Neural-network predictions for possibly hypothetical materials (not simulated directly).

Task: estimate the ML-HSE06 result for Te vacancy in Ag2InAlTe4 [I-4] (remark: further charges may be stable).
Answer: (0/−) thermodynamic transition level below the conduction band edge 0.5 eV

Q: What does ML-r2SCAN with HSE06 band edges give for Cu on Zn's site in Zn2P2O7 [C2/m] (remark: further charges may be stable)?
A: The (0/−) thermodynamic transition level below the conduction band edge is 2.1 eV.

Task: estimate the ML-HSE06 result for N_O in tetragonal Zn5OS4 [I-4m2] (remark: further charges may be stable).
Answer: (0/−) thermodynamic transition level below the conduction band edge 1.8 eV

Q: What does ML-DD-RSH-CAM give for P_S in tetragonal AlCd2AgS4 [I-42m] (remark: further charges may be stable)?
A: The (0/−) thermodynamic transition level below the conduction band edge is 1.5 eV.

Task: estimate the ML-r2SCAN+rVV10 with HSE06 band edges result for Ag vacancy in Ag2CdSiTe4 [I-42m] (remark: further charges may be stable).
Answer: (0/−) thermodynamic transition level below the conduction band edge 1.1 eV

Task: estimate the ML-HSE06 result for H_i in monoclinic RbBSe3 [P2_1/c] (remark: further charges may be stable).
Answer: (0/−) thermodynamic transition level below the conduction band edge 1.6 eV

Q: What does ML-HSE06 give for Ge_Ti in tetragonal Ti2Sr3O7 [I4/mmm] (remark: further charges may be stable)?
A: The (0/−) thermodynamic transition level below the conduction band edge is 0.0 eV.

Task: estimate the ML-r2SCAN+rVV10 with HSE06 band edges result for B_C in tetragonal Al2CdGeC4 [I-42m] (remark: further charges may be stable).
Answer: (0/−) thermodynamic transition level below the conduction band edge 1.4 eV